Values estimated by a neural network for materials that may not exist (not first-principles results)

We ran ML-r²SCAN on Mn and Ni on each other's sites in Ni5Mn3 (Pbam) (charge: 0) and found that its energy required to interchange two atoms on nearby lattice sites is 0.52 eV. When the interchange of one Ga atom and one Se atom in Ga₅Se₄ (P2₁/c, No. 14) (charge: 0) is calculated with ML-r²SCAN, the energy required to interchange two atoms on nearby lattice sites is 2.07 eV. When Ag and Na on each other's sites in AgNaSe (P4/nmm) (charge: 0) is calculated with ML-r²SCAN, the energy required to interchange two atoms on nearby lattice sites is 0.82 eV. When the interchange of one Si atom and one Au atom in Au₂CaSi₂ (Fddd, No. 70) (charge: 0) is calculated with ML-r²SCAN, the energy required to interchange two atoms on nearby lattice sites is 0.96 eV. We ran ML-r2SCAN+U on the interchange of one Mg atom and one Ni atom in MgNi₂O₄ (I4₁/a, No. 88) (charge: 0) and found that its energy required to interchange two atoms on nearby lattice sites is 0.53 eV. When the interchange of one In atom and one Y atom in antiperovskite CInY₃ (charge: 0) is calculated with ML-r²SCAN, the energy required to interchange two atoms on nearby lattice sites is 5.83 eV. We ran ML-r²SCAN on F and Nb on each other's sites in Na5Nb2F13 (C2/m) (charge: 0) and found that its energy required to interchange two atoms on nearby lattice sites is 5.35 eV. We ran ML-r²SCAN on the interchange of one Sb atom and one Ge atom in GeSb₂ (P6̄2m, No. 189) (charge: 0) and found that its energy required to interchange two atoms on nearby lattice sites is 0.29 eV. When the interchange of one Gd atom and one B atom in B₄Gd (P4/mbm, No. 127) (charge: 0) is calculated with ML-r²SCAN, the energy required to interchange two atoms on nearby lattice sites is 9.10 eV. When the interchange of one Cu atom and one Zr atom in CuRhTe₄Zr₃ (Fm3̄m, No. 225) (charge: 0) is calculated with ML-r²SCAN, the energy required to interchange two atoms on nearby lattice sites is 1.83 eV. When the interchange of one Ba atom and one Au atom in ordered Ba₀.₅Ca₀.₅Au₅ (Pmmm, No. 47) (charge: 0) is calculated with ML-r²SCAN, the energy required to interchange two atoms on nearby lattice sites is 2.92 eV. We ran ML-r²SCAN on the interchange of one Pd atom and one Si atom in Pd₃Si₂ (P3̄m1, No. 164) (charge: 0) and found that its energy required to interchange two atoms on nearby lattice sites is 2.03 eV. We ran ML-r²SCAN on the interchange of one Sn atom and one Zr atom in Sn₃Zr₂ (Fdd2, No. 43) (charge: 0) and found that its energy required to interchange two atoms on nearby lattice sites is 2.39 eV. When the interchange of one Si atom and one Al atom in AlLa₂Si (Pmc2₁, No. 26) (charge: 0) is calculated with ML-r²SCAN, the energy required to interchange two atoms on nearby lattice sites is 0.24 eV. We ran ML-r²SCAN on Si and Zn on each other's sites in Ni3ZnSi2 (P1) (charge: 0) and found that its energy required to interchange two atoms on nearby lattice sites is 0.48 eV. When Ga and Na on each other's sites in Na3GaAs2 (Ibam) (charge: 0) is calculated with ML-r²SCAN, the energy required to interchange two atoms on nearby lattice sites is 1.83 eV. When B and Rh on each other's sites in CaLa2Ge2BRh6 (P3m1) (charge: 0) is calculated with ML-r²SCAN, the energy required to interchange two atoms on nearby lattice sites is 2.33 eV. When Zr and Ti on each other's sites in ZrTi3O8 (P-1) (charge: 0) is calculated with ML-r²SCAN, the energy required to interchange two atoms on nearby lattice sites is -0.08 eV. When the interchange of one Ir atom and one Fe atom in FeIr₃ (Imm2, No. 44) (charge: 0) is calculated with ML-r²SCAN, the energy required to interchange two atoms on nearby lattice sites is 0.05 eV. We ran ML-r²SCAN on the interchange of one Ga atom and one Y atom in Ga₇N₈Y (P2/c, No. 13) (charge: 0) and found that its energy required to interchange two atoms on nearby lattice sites is 0.72 eV. When the interchange of one Ti atom and one Ta atom in Se₆TaTi₂ (C2/m, No. 12) (charge: 0) is calculated with ML-r2SCAN+rVV10, the energy required to interchange two atoms on nearby lattice sites is 0.02 eV. We ran ML-r²SCAN on W and Ru on each other's sites in W3Ru3Cd (P-6m2) (charge: 0) and found that its energy required to interchange two atoms on nearby lattice sites is -0.16 eV. When Cd and Te on each other's sites in CdTe (P6422) (charge: 0) is calculated with ML-r2SCAN+rVV10, the energy required to interchange two atoms on nearby lattice sites is 3.16 eV. We ran ML-r²SCAN on the interchange of one Ge atom and one Zr atom in GeZr (Pnma, No. 62) (charge: 0) and found that its energy required to interchange two atoms on nearby lattice sites is 5.10 eV. We ran ML-r²SCAN on the interchange of one O atom and one Sn atom in O₈P₂Sn₃ (P3, No. 143) (charge: 0) and found that its energy required to interchange two atoms on nearby lattice sites is 5.19 eV. When the interchange of one Se atom and one Li atom in ordered Li₂Se₀.₅S₀.₅ (R32, No. 155) (charge: 0) is calculated with ML-r²SCAN, the energy required to interchange two atoms on nearby lattice sites is 5.13 eV. When Ba and Mo on each other's sites in BaMo2O4(PO4)2 (P21/c) (charge: 0) is calculated with ML-r²SCAN, the energy required to interchange two atoms on nearby lattice sites is 6.19 eV. We ran ML-r2SCAN+rVV10 on the interchange of one Cu atom and one Te atom in Cu₂Te₃Zr (P2₁/m, No. 11) (charge: 0) and found that its energy required to interchange two atoms on nearby lattice sites is 3.13 eV. We ran ML-r²SCAN on the interchange of one Si atom and one Cu atom in Cu₃Si (Fm3̄m, No. 225) (charge: 0) and found that its energy required to interchange two atoms on nearby lattice sites is 0.85 eV. When the interchange of one Sn atom and one Ta atom in Pt₂SnTa (Fm3̄m, No. 225) (charge: 0) is calculated with ML-r²SCAN, the energy required to interchange two atoms on nearby lattice sites is 0.67 eV. When the interchange of one Pt atom and one Ba atom in BaLiPt (P4/nmm, No. 129) (charge: 0) is calculated with ML-r²SCAN, the energy required to interchange two atoms on nearby lattice sites is 4.65 eV. When V and Te on each other's sites in V5Te3S15O5 (P1) (charge: 0) is calculated with ML-r2SCAN+U, the energy required to interchange two atoms on nearby lattice sites is 1.79 eV.